Estimated by a model fitted to DFT

Cmcm YGe₃ (010) on an I4/mcm TiSb₂ (101) substrate by ML-r2SCAN+rVV10 => work of separation W_sep 1.9 J/m^2
Fm3̄m Ca (110) on an I4̄2d CuInS₂ (110) substrate by ML-r2SCAN+rVV10 (remark: this method failed a lab check: work of separation) => work of separation W_sep 2.2 J/m^2
P6₃/mmc Cd (0001) on a Fm3̄m Ag (100) substrate by ML-r2SCAN+rVV10 => work of separation W_sep 1.6 J/m^2
I4/mmm NbGa₃ (112) on a Pm3̄m TiRe (110) substrate by ML-r2SCAN+rVV10 => work of separation W_sep 4.5 J/m^2